Cr3 Ni1 Np2 O18 Y5 (P21212) was studied in ML-r2SCAN+U (remark: without LO-TO splitting), where its maximum zone-center phonon frequency (no LO-TO splitting) equals 719 cm⁻¹.

Rh7 Ta4 Zn6 (Im-3m) was studied in ML-r2SCAN meta-GGA, where its K0 equals 204 GPa.

Within ML-r2SCAN meta-GGA, ordered Sr0.5Ca0.5CO3 (C2/c) is found to have an elastic shear modulus of 31 GPa.

A single Zr ↔ Ga site swap in Ga1 Ni2 Zr1 (Fm-3m) (charge: 0) was studied in ML-r2SCAN meta-GGA, where its ΔE for site exchange of a nearby atom pair equals 1.5 eV.

As6 Ba1 Hf4 O24 (R-3) was studied in ML-r2SCAN meta-GGA, where its optical dielectric constant equals 3.0.

Within ML-r2SCAN meta-GGA, Nb1 O3 Tl1 (P4mm) is found to have a predicted bandgap energy of 1.7 eV.

Within ML-r2SCAN meta-GGA, amorphous SiO2/HfO2 with an oxide layer of 50% Be and 50% Nb, at 3.6×10¹⁴ cations/cm² (remark: a learned potential made the glass; this method failed a lab check; the HfO2 is largely crystalline) is found to have a ΔVT of -0.03 V.

Cl5 Cs3 Cu1 (Ibam) was studied in ML-HSE06 hybrid DFT, where its predicted bandgap energy equals 2.3 eV.

Within ML-r2SCAN+U, Cd2 Ce3 Fe6 O17 Rh1 (R-3m) is found to have an electron band mass of 4 mₑ.

amorphous Sn37Zn26In20W17 oxide was studied in ML-r2SCAN+rVV10 (remark: a learned potential made the glass), where its formation energy E_f equals -1.8 eV per atom.

Ba2CoF6 (I4/mmm) was studied in ML-r2SCAN meta-GGA, where its effective hole mass equals 36 mₑ.

Within ML-r2SCAN+rVV10, amorphous Sn66Al34 oxide (remark: a learned potential made the glass) is found to have an E of 144 GPa.